Sr2CdSiF10 (C2/c), F vacancy; ML-r²SCAN with HSE06 band edges (remark: further charges may be stable); (−1/0) thermodynamic transition level above the valence band edge: 6.14 eV
rhombohedral SrW₆O₁₂ (0001) (R3̄), from the bulk band edges; ML-r²SCAN+U; ionization potential (IP): 4.46 eV
Al in W at 600 K; ML-r2SCAN meta-GGA; free energy of grain boundary segregation: -0.56 eV
orthorhombic K₂AgAs (1 0 0) (Cmcm); ML-r²SCAN+rVV10; ionization potential (IP): 1.97 eV
Zn impurity in Ag at T = 600 K; ML-r2SCAN meta-GGA; free energy of grain boundary segregation: -0.14 eV
tetragonal Cd₅Zn₇AsP₇ (P4̄m2); ML-r2SCAN meta-GGA; elastic shear modulus: 34.8 GPa
Cr3Si on InGaAs2(110); ML-r2SCAN meta-GGA; interface energy: 2.06 J/m^2
melt-quenched amorphous Si-La-Al-O-N (cation ratio Si:La:Al = 51:31:18, N/(N+O) = 0.5); ML-r2SCAN meta-GGA (remark: a learned potential made the glass); low-frequency dielectric constant: 14.4